Learned estimates of DFT results for materials that may not exist (not simulated directly)

ZnMo2O7 (C2); ML-r²SCAN; predicted band gap Eg 3.20 eV